| formula | theory | remark | predicted Tauc gap [eV] |
|---|---|---|---|
| amorphous Hf41Fe29W16Al14 oxynitride with 66% N | ML-r2SCAN with HSE06's shift | a learned potential made the glass; this method failed a lab check | 2.93 |